## rhombohedral Ge23 N32 Pt1 (R-3m, rhombohedral), Pt-on-N antisite defect
ML-HSE06 hybrid DFT results
remark: further charges may be stable
(0/−) level relative to the valence band maximum: 2.32 eV

## orthorhombic La2CuTiSe5 (lanthanum copper titanium selenide) (Cmc21, orthorhombic), vacancy on the La sublattice
ML-r2SCAN+rVV10 with HSE06 band edges results
remark: further charges may be stable
(0/−) level relative to the valence band maximum: 0.18 eV

## hexagonal Mg1 Na2 Ni2 Sn2 Te8 (P63/m, hexagonal), Ni-on-Mg antisite defect
ML-DD-RSH-CAM results
remark: further charges may be stable
(0/−) level relative to the valence band maximum: 0.91 eV

## C14H4S12 (P-1), C vacancy
ML-HSE06 hybrid DFT results
remark: further charges may be stable
(0/−) level relative to the valence band maximum: 1.88 eV

## orthorhombic La3ErO6 (lanthanum erbium oxide) (Cmc21, orthorhombic), N-on-O substitution
ML-r2SCAN with HSE06 band edges results
remark: further charges may be stable; 4f levels left out
(0/−) level relative to the valence band maximum: 2.23 eV

## triclinic Mg4ZrN4 (magnesium zirconium nitride) (P-1, triclinic), Li-on-Mg substitution
ML-HSE06 hybrid DFT results
remark: further charges may be stable
(0/−) level relative to the valence band maximum: 0.62 eV

## trigonal Ca3 S2 Se1 (P-3m1, trigonal), N-on-Se substitution
ML-HSE06 hybrid DFT results
remark: further charges may be stable
(0/−) level relative to the valence band maximum: 1.21 eV

## tetragonal MgCdZn2Te4 (magnesium cadmium zinc telluride) (I-42m, tetragonal), Li-on-Cd substitution
ML-r2SCAN+rVV10 with HSE06 band edges results
remark: further charges may be stable
(0/−) level relative to the valence band maximum: 0.11 eV

## orthorhombic Ba12Ti4ZnN14 (barium titanium zinc nitride) (P212121, orthorhombic), C-on-N substitution
ML-HSE06 hybrid DFT results
remark: further charges may be stable
(0/−) level relative to the valence band maximum: 1.13 eV

## La2OTe2 (P4/nmm), Sn on La's site
ML-HSE06 hybrid DFT results
remark: further charges may be stable
(0/−) level relative to the valence band maximum: 0.35 eV

## tetragonal Sr2GaNbO6 (strontium gallium niobium oxide) (I4/m, tetragonal), Nb-on-Ga antisite defect
ML-r2SCAN with HSE06 band edges results
remark: further charges may be stable
(0/−) level relative to the valence band maximum: 4.19 eV

## orthorhombic RbCu2TaSe4 (rubidium copper tantalum selenide) (Ama2, orthorhombic), vacancy on the Ta sublattice
ML-r2SCAN+rVV10 with HSE06 band edges results
remark: further charges may be stable
(0/−) level relative to the valence band maximum: 0.98 eV

## KH4Cl5 (I41/a), interstitial Cl
ML-r2SCAN with HSE06 band edges results
remark: further charges may be stable
(0/−) level relative to the valence band maximum: 2.62 eV

## orthorhombic As2 Bi3 Sc1 Se9 (Pnnm, orthorhombic), Mg-on-Bi substitution
ML-r2SCAN+rVV10 with HSE06 band edges results
remark: further charges may be stable
(0/−) level relative to the valence band maximum: 0.08 eV

## triclinic B1 Ba8 Br1 O19 (P1, triclinic), O self-interstitial
ML-r2SCAN with HSE06 band edges results
remark: further charges may be stable
(0/−) level relative to the valence band maximum: 1.60 eV

## hexagonal hafnium disulphide (HfS2) (P63/mmc, hexagonal), vanadium-on-Hf substitution
ML-r2SCAN+rVV10 with HSE06 band edges results
remark: further charges may be stable
(0/−) level relative to the valence band maximum: 0.91 eV

## orthorhombic AlRhO3 (aluminum rhodium oxide) (Pnma, orthorhombic), vacancy on the O sublattice
ML-DD-RSH-CAM results
remark: further charges may be stable
(0/−) level relative to the valence band maximum: 2.87 eV

## Cu10Te4S13 (Cm), Sb on Te's site
ML-DD-RSH-CAM results
remark: further charges may be stable
(0/−) level relative to the valence band maximum: 0.35 eV

## cubic scandium monoantimonide (ScSb) (F-43m, cubic), vacancy on the Sb sublattice
ML-r2SCAN+rVV10 with HSE06 band edges results
remark: further charges may be stable
(0/−) level relative to the valence band maximum: 1.35 eV

## Li2SrBr4 (Cmmm), Li on Sr's site
ML-HSE06 hybrid DFT results
remark: further charges may be stable
(0/−) level relative to the valence band maximum: 0.89 eV

## rhombohedral yttrium oxide fluoride (YOF) (R-3m, rhombohedral), N-on-O substitution
ML-DD-RSH-CAM results
remark: further charges may be stable
(0/−) level relative to the valence band maximum: 3.83 eV

## orthorhombic Ba4CuSnO6 (barium copper tin oxide) (Cmcm, orthorhombic), Cu-on-Ba antisite defect
ML-r2SCAN with HSE06 band edges results
remark: further charges may be stable
(0/−) level relative to the valence band maximum: 0.70 eV

## tetragonal SrBe2N2 (strontium beryllium nitride) (I4/mcm, tetragonal), Cl-on-N substitution
ML-HSE06 hybrid DFT results
remark: further charges may be stable
(0/−) level relative to the valence band maximum: 3.45 eV

## cubic La3Ag3As4 (lanthanum silver arsenide) (I-43d, cubic), Eu-on-La substitution
ML-HSE06 hybrid DFT results
remark: further charges may be stable
(0/−) level relative to the valence band maximum: 0.35 eV